Ag (111) contact to WSSe monolayer (S side down); ML-r²SCAN+rVV10 with HSE06 band edges (remark: this method failed a lab check); n-type barrier height 0.33 eV
Ag (100) contact to WSSe monolayer (S side down); ML-r²SCAN+rVV10 with HSE06 band edges (remark: this method failed a lab check); n-type barrier height 0.39 eV
monolayer SnS2 on In(001); ML-r²SCAN+rVV10 with HSE06 band edges (remark: this method failed a lab check); n-type barrier height 0.20 eV
CoSi2 (111) contact to antimonene monolayer; ML-r²SCAN+rVV10 with HSE06 band edges (remark: this method failed a lab check); n-type barrier height 1.02 eV
Ag (100) contact to Bi2Te3 monolayer; ML-r²SCAN+rVV10 with HSE06 band edges (remark: this method failed a lab check); n-type barrier height -0.81 eV
Rh (100) contact to InSe monolayer; ML-r²SCAN+rVV10 with HSE06 band edges (remark: this method failed a lab check); n-type barrier height 0.70 eV
Ru (0001) contact to MoSSe monolayer (Se side down); ML-r²SCAN+rVV10 with HSE06 band edges (remark: this method failed a lab check); n-type barrier height 0.93 eV
TiN (100) contact to α-In2Se3 monolayer (tetrahedral In down); ML-r²SCAN+rVV10 with HSE06 band edges (remark: this method failed a lab check); n-type barrier height -0.11 eV
monolayer InSe on 1T-TaSe2; ML-r²SCAN+rVV10 with HSE06 band edges (remark: this method failed a lab check); n-type barrier height 0.84 eV
Ta2Se contact to TiS3 monolayer; ML-r²SCAN+rVV10 with HSE06 band edges (remark: this method failed a lab check); n-type barrier height 0.23 eV
TaN (100) contact to BiOI monolayer; ML-r²SCAN+rVV10 with HSE06 band edges (remark: this method failed a lab check); n-type barrier height -0.80 eV
monolayer Sb2Te3 on Cd(10-10); ML-r²SCAN+rVV10 with HSE06 band edges (remark: this method failed a lab check); n-type barrier height -0.24 eV